Estimates, from a fitted model

# ML-estimated T_m [K]; ML-estimated Debye temperature Θ_D [kelvins]
YOBr (Pnma, orthorhombic): 1600 262
Fe3Ir: 1800 354
CuMn3P2: 1300 409
Dy3NbBr14: 790 134
Al3Ge4: 740 351
EuPt3: 2100 223
K2YCl5: 910 212
Ti0.05Ge0.95O2: 1400 498